Estimates, from a fitted model

# ML-estimated optical refractive index; ML-estimated thermal expansion coefficient [10⁻⁶/K]
CsInTiO<sub>4</sub>, 1.82 11.3
Al<sub>4</sub>Sb<sub>2</sub>O<sub>9</sub>, 1.92 8.1
K<sub>3</sub>LaF<sub>6</sub>, 1.38 26.4
BaZrGe<sub>0.15</sub>Si<sub>2.85</sub>O<sub>9</sub>, 1.68 2.5
CuHgNF, 2.60 18.5
Er<sub>2</sub>LuBrO<sub>4</sub> [P4/mmm, No. 123], 1.97 10.2
N<sub>2</sub>H<sub>8</sub>SeCl<sub>6</sub>, 1.76 34.2
Zn<sub>2</sub>Ca(AsO<sub>4</sub>)<sub>2</sub>, 1.70 7.6